Machine-learning estimates, not calculations

We ran estimated HSE06 on Be on Hf's site next to interstitial H in monoclinic HfO2 and found that its binding energy (positive if they attract) (Be_Hf(-2) + H_i(-1) → Be_Hf–H_i(-3)) is 0.02 eV.